Please note that all values here are machine-learned estimates of the indicated method's results, not actual calculations or measurements. Some random noise has been added.

The ML-predicted r2SCAN data give the segregation energy (minimum dopant energy over interface sites minus its energy within the semiconductor) for Hf at an interstitial site located at the Si(001)/RhSn2 boundary (remark: an idealized interface) as -3.11 eV.
Here the bulk-to-interface transfer energy (dopant energy at the best interface site minus that in the semiconductor) for substitutional B at the plane of contact between Nb3Au2 and Ge(111) (remark: an idealized interface) is given by ML-predicted r2SCAN as -0.8 eV.
This section concerns the Ru interstitial at the interface that Si(111) forms with W (remark: an idealized interface), whose dopant segregation energy (best interface site relative to the semiconductor interior, negative if the interface is preferred) in ML-predicted r2SCAN is about -2.2 eV.
Next is an extra Hf atom between lattice sites sitting between the CaGe (CrB type) film and the SiGe(001) surface (remark: an idealized interface), where ML-predicted r2SCAN puts the interface segregation energy (referenced to the dopant inside the semiconductor, negative if the best interface site attracts it) at about -1.9 eV.
The ML-predicted r2SCAN data give the segregation energy (best interface site versus semiconductor bulk, negative values favour pile-up) for a single Ag interstitial in the interfacial region of TaS2/Si(001) (remark: an idealized interface) as -2.9 eV.
For the segregation energy for an interstitial vanadium atom at the buried interface of NiSi-covered Ge(001) (remark: an idealized interface), the ML-predicted r2SCAN value is -2.7 eV.
We report the ML-predicted r2SCAN segregation energy per atom (most stable interface position minus a position inside the semiconductor) for the Sn_Si substitutional defect at the TiSi2/SiGe(110) interface (remark: an idealized interface) as -0.1 eV.
System: an interstitial H atom at the interface between Mo3Si (A15) and Ge(110) (remark: an idealized interface); functional: ML-predicted r2SCAN; interfacial dopant segregation energy: -0.79 eV.
For N substituting for Si at the interface of Si(110) with an overlayer of IrGa (relaxed from COD 1523837) (remark: an idealized interface), the segregation energy (negative when the best interface site is more stable than a site inside the semiconductor) expected from ML-predicted r2SCAN is -2.1 eV.
The solute segregation energy (energy with the dopant at its preferred interface site less that with it in the semiconductor) that ML-predicted r2SCAN assigns to one Zr atom in an interstitial position at the interface of Si(001) with an overlayer of amorphous Si0.7Ge0.3O2 (remark: an idealized interface; a learned potential made the glass) is about -2.5 eV.
In the case of the Sc interstitial at the buried interface of Cu-covered Si(111) (remark: an idealized interface), the dopant segregation energy from ML-predicted r2SCAN is about -1.2 eV.
Within the ML-predicted r2SCAN approximation, the bulk-to-interface segregation energy for P on a host lattice site sitting between the HfIr3 film and the Si(111) surface (remark: an idealized interface) takes the value about -0.9 eV.
At the ML-predicted r2SCAN level, the solute segregation energy (energy with the dopant at its preferred interface site less that with it in the semiconductor) for the alpha-FeSi2/Si(001) heterointerface hosting a single Al atom replacing Si (remark: an idealized interface) is -1.75 eV.
With exchange and correlation described by ML-predicted r2SCAN, the interface segregation energy (lowest-energy interface site minus semiconductor bulk site) for the Hf2Cu/Si(001) heterointerface hosting Be at a site normally held by Si (remark: an idealized interface) is -1.7 eV.
Question: For a single N atom replacing Si at the interface between Re (hcp) and SiGe(001) (remark: an idealized interface), what is the dopant segregation energy (best interface site relative to the semiconductor interior, negative if the interface is preferred) in ML-predicted r2SCAN? Answer: -2.9 eV.
